At the ML-r²SCAN+rVV10 level, RbLa<sub>6</sub>EuSe<sub>5</sub>S<sub>2</sub> [#166] shows a real relative permittivity (n² − k²) at 633 nm of -0.2. According to ML-r²SCAN, NiIrGaAl [#99] has a real relative permittivity (n² − k²) at 633 nm of -1.4. According to ML-r²SCAN, ZrTa<sub>6</sub>P<sub>4</sub> [#187] has a real relative permittivity (n² − k²) at 633 nm of 4.3. According to ML-r²SCAN, YRhZn [#189] has a real relative permittivity (n² − k²) at 633 nm of -2.7. At the ML-r²SCAN level, Ir<sub>2</sub>Ru<sub>5</sub>AlB<sub>2</sub> [#127] shows a real relative permittivity (n² − k²) at 633 nm of -3.7. At the ML-r²SCAN level, Co<sub>4</sub>Zn<sub>5</sub>Si [#12] shows a real relative permittivity (n² − k²) at 633 nm of -3.5. At the ML-r²SCAN level, C2AgS4 [Fd-3m] shows a real relative permittivity (n² − k²) at 633 nm of 4.1. At the ML-r²SCAN level, Pd<sub>2</sub>In<sub>5</sub> [#127] shows a real relative permittivity (n² − k²) at 633 nm of -19.4. According to ML-r²SCAN, LaRh<sub>3</sub>BP [#63] has a real relative permittivity (n² − k²) at 633 nm of 7.1. At the ML-r²SCAN level, Rh6CuZn5 [Immm] shows a real relative permittivity (n² − k²) at 633 nm of -2.9. At the ML-r²SCAN level, La<sub>2</sub>PdAg<sub>3</sub> [#140] shows a real relative permittivity (n² − k²) at 633 nm of -4.3. At the ML-r²SCAN level, SbDyAu2 [Pmn21] shows a real relative permittivity (n² − k²) at 633 nm of 5.9. At the ML-r²SCAN level, ScAl<sub>3</sub> [#139] shows a real relative permittivity (n² − k²) at 633 nm of 4.7. According to ML-r²SCAN, LaPtZn<sub>2</sub>Si<sub>2</sub> [#164] has a real relative permittivity (n² − k²) at 633 nm of 2.9. At the ML-r²SCAN level, Mg4Ti6O4N5 [Cmmm] shows a real relative permittivity (n² − k²) at 633 nm of -3.7. According to ML-r²SCAN, TiAlGe [#129] has a real relative permittivity (n² − k²) at 633 nm of 11.9.